Estimated by a model fitted to DFT

Task: estimate the estimated r2SCAN+rVV10 result for a film of scheelite-type CaWO4(001) on monoclinic SrBi2O4(100).
Answer: work of interfacial separation 0.3 J/m2

Q: What does estimated r2SCAN+rVV10 give for Na(110) on RuO2(100) (rutile structure) (remark: this method has passed no lab check, and failed one on pairs that react)?
A: The work of separation (WoS) is 2 J/m2.

Task: estimate the estimated r2SCAN+rVV10 result for a film of C49 HfGe2(021) on hexagonal SrAs(10-10) (remark: this method failed a lab check: work of separation).
Answer: work of interfacial separation 1.2 J/m2

Task: estimate the estimated r2SCAN+rVV10 result for a film of rhombohedral MgTiO3(0001) on cubic MgS(100).
Answer: work of interfacial separation 0.6 J/m2